Estimated by a model fitted to DFT

ML-estimated r²SCAN+rVV10 predicts that VB2 (10-12) on top of Ca4Bi2O (001) (remark: this method failed a lab check: work of separation) has a work of separation of 1.49 J/m². ML-estimated r²SCAN+rVV10 gives Fd-3m Y2Ti2O7(110) on I41/a ZrGeO4(001) a work of separation of 0.85 J/m². ML-estimated r²SCAN+rVV10 predicts that Ac2O3 (0001) on top of Bi2Se3O10 (100) has a work of separation of 1.27 J/m². ML-estimated r²SCAN+rVV10 predicts that ZrSi2 (001) on top of SrZn2P2 (0001) (remark: this method failed a lab check: work of separation) has a work of separation of 1.24 J/m². ML-estimated r²SCAN+rVV10 gives Bi (01-15) on top of trigonal SiO2 (01-11) (remark: this method failed a lab check: work of separation) a work of separation of 0.44 J/m². ML-estimated r²SCAN+rVV10 gives P-6m2 ZrTe(10-10) on I4/mmm Sr3Ti2O7(001) (remark: this method failed a lab check: work of separation) a work of separation of 0.44 J/m². ML-estimated r²SCAN+rVV10 gives Ba(110) on TaB(101) (CrB structure) (remark: this method has passed no lab check, and failed one on pairs that react) a work of separation of 1.75 J/m². ML-estimated r²SCAN+rVV10 gives Nb5Te4 (100) on top of PbF2 (110) (remark: this method failed a lab check: work of separation) a work of separation of 0.2 J/m². ML-estimated r²SCAN+rVV10 gives P-6m2 InSe(0001) on Pm-3m TlBr(110) a work of separation of 0.26 J/m². ML-estimated r²SCAN+rVV10 gives Im-3m Na(100) on R-3m KHoS2(10-14) (remark: this method failed a lab check: work of separation) a work of separation of 0.67 J/m². ML-estimated r²SCAN+rVV10 predicts that Fm-3m CrN(100) on Pnma CaH2(001) has a work of separation of 1.25 J/m². ML-estimated r²SCAN+rVV10 predicts that Mo3Ga (100) on top of TaO2 (110) has a work of separation of 2.46 J/m². ML-estimated r²SCAN+rVV10 gives Fd-3m ZrMo2(100) on P63/mmc AuSn(0001) a work of separation of 3.65 J/m². ML-estimated r²SCAN+rVV10 gives B2O3 (01-11) on top of SrAgP (10-14) a work of separation of 0.66 J/m². ML-estimated r²SCAN+rVV10 gives LaGa2 (0001) on top of ZrIr3 (111) a work of separation of 3.68 J/m². ML-estimated r²SCAN+rVV10 gives Mg (0001) on top of YNiBi (100) (remark: this method failed a lab check: work of separation) a work of separation of 1.43 J/m².